Machine-learning estimates for known or invented materials (not calculations).

We ran ML-r2SCAN on tetragonal Ba4 La2 Mn3 Pd1 Zn2 (I4/mmm) and found that its plasma frequency is 2.0 eV. When amorphous In15As60Te25 is calculated with ML-r2SCAN with HSE06's shift (remark: a learned potential made the glass; this method failed a lab check), the predicted Tauc gap is 0.7 eV. We ran ML-r2SCAN on monoclinic Li3 Np1 Sc2 Se6 (C2/m) and found that its predicted band gap is 0.8 eV. We ran ML-HSE06+SOC on a HgZnTe (56.25% Hg)/In$_{0.9375}$Al$_{0.0625}$As$_{0.5}$P$_{0.5}$ heterostructure on InP(001) (remark: this method failed a lab check) and found that its electron barrier from the first layer into the second is -0.3 eV. We ran ML-r2SCAN+rVV10 on Ta3AsSe (I4mm) and found that its plasma frequency is 3.7 eV. When rhombohedral Be2 Cs2 O6 Te1 (R$\bar{3}$) is calculated with ML-HSE06, the predicted band gap is 4.7 eV. When a (20$\bar{1}$)-oriented monoclinic Mo1 S35 Ta1 W17 surface (Cm) is calculated with ML-r2SCAN, the ionization potential is 5.2 eV. When monoclinic Al1 Cu1 Li1 O4 (Cc) is calculated with ML-r2SCAN, the formation energy is -1.9 eV per atom. We ran ML-r2SCAN on a (110)-oriented cubic Al1 Ir1 Sn1 surface (F$\bar{4}$3m) and found that its work function is 4.6 eV. We ran ML-r2SCAN+rVV10 on a (001)-oriented orthorhombic Al2 Ru1 Sn4 surface (Pmma) and found that its work function is 4.4 eV. We ran ML-r2SCAN on a (101)-oriented orthorhombic O4 S1 Zn1 surface (Cmcm) and found that its ionization potential is 8.1 eV. When cubic ordered MgTe$_{0.5}$Se$_{0.5}$ (I$\bar{4}$3m) is calculated with ML-r2SCAN+rVV10, the formation energy is -1.2 eV per atom.